Machine-learning estimates, not calculations

At the estimated r2SCAN+rVV10 level, Cr5B3 (001)/WO3 (001) (remark: this method failed a lab check: work of separation) shows a work of separation of 3.27 J/m². According to estimated r2SCAN+rVV10, K (110)/BaF2 (110) (remark: this method failed a lab check: work of separation) has a work of separation of 0.33 J/m². According to estimated r2SCAN+rVV10, Fe3C (110)/CuAu (001) has a work of separation of 3.37 J/m². According to estimated r2SCAN+rVV10, Fm-3m TaC(100) on I-4 Ni3P(100) has a work of separation of 2.93 J/m². According to estimated r2SCAN+rVV10, Pm-3m TbHg(111) on P-31c Ti3O(10-10) has a work of separation of 3.05 J/m². At the estimated r2SCAN+rVV10 level, TiB2 (10-12)/Ta3Al2C (100) shows a work of separation of 4.31 J/m². According to estimated r2SCAN+rVV10, Pm-3m YB6(110) on P-4m2 AlInAs2(100) [zincblende (110)] (remark: this method failed a lab check: work of separation) has a work of separation of 1.69 J/m². According to estimated r2SCAN+rVV10, P4/mmm NbRu(111) on C2/m CuAl(10-1) has a work of separation of 4.46 J/m². At the estimated r2SCAN+rVV10 level, Ru5Si3 (010)/CeO2 (110) (remark: this method failed a lab check: work of separation) shows a work of separation of 2.79 J/m². According to estimated r2SCAN+rVV10, NiTe2 (0001)/Tc (10-10) has a work of separation of 2.44 J/m². According to estimated r2SCAN+rVV10, ZrGe2 (010)/VRh3 (110) has a work of separation of 4.59 J/m². According to estimated r2SCAN+rVV10, Ho (0001)/NbAs (001) has a work of separation of 3.81 J/m². According to estimated r2SCAN+rVV10, Pnnm Pd2B(110) on P6/mmm TaB2(0001) has a work of separation of 3.83 J/m². At the estimated r2SCAN+rVV10 level, Fm-3m YSe(100) on F-43m TiPtGe(100) (remark: this method failed a lab check: work of separation) shows a work of separation of 2.06 J/m². At the estimated r2SCAN+rVV10 level, a Na (110) coating on NiGe (210) (remark: this method has passed no lab check, and failed one on pairs that react) shows a work of separation of 1.45 J/m². At the estimated r2SCAN+rVV10 level, Zr3Te (110)/AlB2-type YSi2 (10-10) shows a work of separation of 3.28 J/m². According to estimated r2SCAN+rVV10, Pt2B (0001)/AgGaS2 (103) (remark: this method failed a lab check: work of separation) has a work of separation of 1.77 J/m². At the estimated r2SCAN+rVV10 level, Na (110)/ferroelectric orthorhombic HfO2 (100) (remark: this method failed a lab check: work of separation) shows a work of separation of 0.86 J/m². At the estimated r2SCAN+rVV10 level, Pd3Sn (111)/TiAl3 (112) shows a work of separation of 3.46 J/m². At the estimated r2SCAN+rVV10 level, tetragonal ZrO2 (101)/BaF2 (111) shows a work of separation of 1.12 J/m². At the estimated r2SCAN+rVV10 level, Fm-3m Pb(100) on F-43m NbFeSb(110) (remark: this method failed a lab check: work of separation) shows a work of separation of 1.71 J/m². At the estimated r2SCAN+rVV10 level, LaZn (100)/BaSb2O6 (10-12) (remark: this method failed a lab check: work of separation) shows a work of separation of 3.46 J/m². At the estimated r2SCAN+rVV10 level, Pm-3n Mo3Ge(100) on Pnma Co2Si(100) shows a work of separation of 5.36 J/m². According to estimated r2SCAN+rVV10, WS2 (0001)/ThOS (001) has a work of separation of 0.31 J/m². According to estimated r2SCAN+rVV10, Mg (10-10)/Ba4Sb2O (101) (remark: this method failed a lab check: work of separation) has a work of separation of 0.78 J/m². At the estimated r2SCAN+rVV10 level, Pca21 ZrO2(110) on Cc Cu2GeS3(010) shows a work of separation of 1.3 J/m². According to estimated r2SCAN+rVV10, P4/mmm Ba2Nb5O9(001) on P6222 CrSi2(10-10) (remark: this method failed a lab check: work of separation) has a work of separation of 2.03 J/m². At the estimated r2SCAN+rVV10 level, V3Sb (100)/CoSn (20-21) shows a work of separation of 3.13 J/m². According to estimated r2SCAN+rVV10, Y3TaO7 (100)/InAs (110) has a work of separation of 0.74 J/m². At the estimated r2SCAN+rVV10 level, AlTi4N3 (0001)/LaSb (100) shows a work of separation of 2.34 J/m². At the estimated r2SCAN+rVV10 level, Ru (10-11)/Pd20Te7 (11-20) shows a work of separation of 3.46 J/m². At the estimated r2SCAN+rVV10 level, I41/amd Sn(100) on Pm-3m CoAl(100) shows a work of separation of 4.12 J/m².